Calculated results with some random noise added

Crystal	Symmetry	System	Theory	Remark	Binding energy (Va_Hf^{4-} + Va_O^{2-} ⇌ (Va_Hf–Va_O)^{6-}, positive if bound) [eV]
HfO2	Pca21	vacancy of Hf next to a vacancy of O	approximate HSE06	v_Hf–v_O(-6) may not be converged; v_Hf(-4) may not be converged; v_Hf can rearrange into a lower defect	-0.54